Approximate values from a learned model:

We ran ML-HSE06 on Cd3Ge2Zn4 (Imma) and found that its estimated band gap is 0.00 eV.

We ran ML-r²SCAN on PdTi/a-SiO2 (remark: a learned potential made the glass) and found that its unrelaxed work of separation is 1.71 J/m².

When Ta4SbS (P4mm) is calculated with ML-r²SCAN, the formation energy is -0.39 eV/atom.

We ran an ML model of a dielectric-dependent hybrid+SOC on β-Al0.5In0.25Ga1.25O3/β-Al1.5In0.5O3 on β-In2O3(010) (remark: this method failed a lab check) and found that its electron barrier from the first layer into the second is 0.62 eV.

When SrMnO3 (Pm-3m) is calculated with ML-r2SCAN+U and HSE06, the static dielectric constant is 84.

When monolayer HfSe2 on Cu(111) is calculated with ML-r2SCAN+rVV10 with HSE06 band edges (remark: this method failed a lab check), the electron barrier is 0.17 eV.

We ran ML-r²SCAN on PdBaSbO6 (P6_3) and found that its shear modulus is 33.8 GPa.

We ran ML-HSE06 on Ba4Hf3S6F4 (Pnma) and found that its estimated band gap is 0.00 eV.

When SrxCa1−xSnO3 (x = 0.5)/KxNa1−xTaO3 (x = 0.5) on SrTiO3(001) is calculated with an ML model of a dielectric-dependent hybrid+SOC (remark: this method failed a lab check), the hole barrier from the first layer into the second is -0.42 eV.

We ran ML-r²SCAN on the (1-11) surface of Li6Sr3AsP2H3 (P-1) and found that its surface energy is 0.63 J/m2.

When C6H18N4O7S2 (P-1) (at 300 K) is calculated with ML-r2SCAN+U, the isotopically pure lattice thermal conductivity is 1.34 W/(m K).

When Ti3NaN4 (R-3m) is calculated with ML-r²SCAN, the estimated band gap is 0.00 eV.

When a Gd2Sn2O7(110)/ScAuSn(110) stack is calculated with ML-r2SCAN+rVV10 with HSE06 band edges (remark: 4f levels left out), the valence offset (film less substrate) is -3.58 eV.

We ran ML-HSE06 on LaCu2SiSe3S (P-1) and found that its electronic permittivity is 7.27.

When CoCu3Sn4 (P4/mmm) is calculated with ML-r2SCAN, quasi-harmonic to first order, the mean linear thermal expansion at 300 K by r2SCAN is 17.9 10⁻⁶/K.

We ran ML-r²SCAN on the (10-13) surface of scandium (Sc) (P6_3/mmc) and found that its work function is 3.33 eV.